# Predictions of a model fitted to DFT for real and hypothetical materials (not simulated directly)

| crystal | space group | case | functional | remark | result |
|---|---|---|---|---|---|
| Ca2NiSi2 | C2/m | neutral Si vacancy, Si-rich | ML-DFT (r2SCAN) | - | formation energy 2.09 eV |
| SnAl4Sb2Se | #6 | - | ML-HSE06+D3 | - | estimated band gap 1.01 eV |
| cubic CaF2(111)/cubic CdTe(111)B | - | - | ML-r2SCAN+rVV10 with HSE06 band edges | - | valence offset (film less substrate) -4.73 eV |
| Ru2Y13 | #2 | - | ML-DFT (r2SCAN) | - | plasma frequency 1.41 eV |
| amorphous Si83Ca10B7 oxide | - | - | ML-r2SCAN with HSE06's shift | a learned potential made the glass; this method failed a lab check | estimated Tauc gap 7.23 eV |
| BiAlO3/BiSc0.75Al0.25O3 heterojunction, strained to LaAl0.75Ga0.25O3 (001) | - | - | an ML model of a dielectric-dependent hybrid + SOC | this method failed a lab check | electron barrier from the first layer into the second 0.76 eV |
| As2Te2Se | #166 | (0001) slab | ML-RPBE | - | adsorption energy of OH by RPBE 1.42 eV |
| Sc2Se2S | #71 | - | ML-DFT (r2SCAN) | - | static dielectric constant 21.3 |
| NiBe4Ge | #97 | - | ML-r2SCAN, quasi-harmonic to first order | - | mean linear thermal expansion at 300 K by r2SCAN 13.1 10⁻⁶/K |
| Ge2PAs3 | C2/m | P vacancy | ML-r2SCAN+rVV10 with HSE06 band edges | further charges may be stable | transition level above valence band (0/-1) 0.34 eV |
| Fm-3m NaI(100) on I4/mcm Ba3SiO5(001) | - | - | ML-r2SCAN+rVV10 with HSE06 band edges | - | valence offset (film less substrate) -1.40 eV |
| VZr on amorphous HfSiO4 with 4.5 O/nm² between them | - | - | ML-DFT (r2SCAN) | a learned potential made the glass | unrelaxed work of separation 2.23 J/m² |